At the ML-r2SCAN with HSE06 band edges level, a Nb3Pt/BAs(001) Schottky junction (remark: this method failed a lab check) shows an Ec − EF at the interface of 1.13 eV.
According to ML-r2SCAN with HSE06 band edges, a V2AlC/Ga2AsSb(001) Schottky junction (remark: this method failed a lab check) has an Ec − EF at the interface of 0.03 eV.
According to ML-r2SCAN with HSE06 band edges, a TaNi3/CdSe(000-1) Schottky junction (remark: this method failed a lab check) has an Ec − EF at the interface of 0.25 eV.
At the ML-r2SCAN with HSE06 band edges level, a Ni5Ga3/Si(111) Schottky junction (remark: this method failed a lab check) shows an Ec − EF at the interface of 0.55 eV.
At the ML-r2SCAN with HSE06 band edges level, a PtSn/Si(001) Schottky junction, with interfacial Al (remark: this method failed a lab check) shows an Ec − EF at the interface of 0.67 eV.
At the ML-r2SCAN with HSE06 band edges level, a ZrH/O-terminated diamond(001) Schottky junction (remark: this method failed a lab check) shows an Ec − EF at the interface of 3.50 eV.
At the ML-r2SCAN with HSE06 band edges level, a HfRh3/Si(110) Schottky junction (remark: this method failed a lab check) shows an Ec − EF at the interface of 0.60 eV.
According to ML-r2SCAN with HSE06 band edges, Ni2Ga3 on Ga2AsP(110) (remark: this method failed a lab check) has an Ec − EF at the interface of 1.10 eV.
According to ML-r2SCAN with HSE06 band edges, a Hf5Ge3/4H-SiC(000-1) Schottky junction (remark: this method failed a lab check) has an Ec − EF at the interface of 1.15 eV.
According to ML-r2SCAN with HSE06 band edges, Ca5Sb3 on Si(110) (remark: this method failed a lab check) has an Ec − EF at the interface of 0.51 eV.
At the ML-r2SCAN with HSE06 band edges level, a Zr3Cu4Si2/ZnTe(001) Schottky junction (remark: this method failed a lab check) shows an Ec − EF at the interface of 1.21 eV.
At the ML-r2SCAN with HSE06 band edges level, a TaIr/AlGaSb2(001) Schottky junction (remark: this method failed a lab check) shows an Ec − EF at the interface of 0.50 eV.
According to ML-r2SCAN with HSE06 band edges, TaIr on ZnO(10-10) (remark: this method failed a lab check) has an Ec − EF at the interface of -0.19 eV.
At the ML-r2SCAN with HSE06 band edges level, Nb4N5 on AlGaAs2(001) (remark: this method failed a lab check) shows an Ec − EF at the interface of 1.10 eV.
According to ML-r2SCAN with HSE06 band edges, a Be/6H-SiC(0001) Schottky junction (remark: this method failed a lab check) has an Ec − EF at the interface of 0.62 eV.
According to ML-r2SCAN with HSE06 band edges, a PtZn/Si(001) Schottky junction (remark: this method failed a lab check) has an Ec − EF at the interface of 0.61 eV.
According to ML-r2SCAN with HSE06 band edges, ZrNi2Ga on Si(001), with segregated N (remark: this method failed a lab check) has an Ec − EF at the interface of 0.37 eV.
According to ML-r2SCAN with HSE06 band edges, a Zr2Ni/GaN(000-1) Schottky junction (remark: this method failed a lab check) has an Ec − EF at the interface of 0.51 eV.
At the ML-r2SCAN with HSE06 band edges level, a VPt/β-Ga2O3(-201) Schottky junction (remark: this method failed a lab check) shows an Ec − EF at the interface of -0.04 eV.
At the ML-r2SCAN with HSE06 band edges level, a CuS2/c-BN(001) Schottky junction (remark: this method failed a lab check) shows an Ec − EF at the interface of 3.42 eV.
According to ML-r2SCAN with HSE06 band edges, an Y2C/Ge(001) Schottky junction (remark: this method failed a lab check) has an Ec − EF at the interface of 0.24 eV.
According to ML-r2SCAN with HSE06 band edges, an Au3Cu/AlAs(110) Schottky junction (remark: this method failed a lab check) has an Ec − EF at the interface of 1.10 eV.
At the ML-r2SCAN with HSE06 band edges level, a Ti3Au/AlGaN2(10-10) Schottky junction (remark: this method failed a lab check) shows an Ec − EF at the interface of 1.44 eV.
According to ML-r2SCAN with HSE06 band edges, an Os/diamond(110) Schottky junction (remark: this method failed a lab check) has an Ec − EF at the interface of 4.32 eV.